Approximate values from a learned model for real and hypothetical materials (not simulated directly):

Formula; Space group; Functional; Valence band maximum below the vacuum level [eV]
Sb₂O₅ (101̄0); P6₃/mmc, no. 194; ML-DFT-r2SCAN; 7.78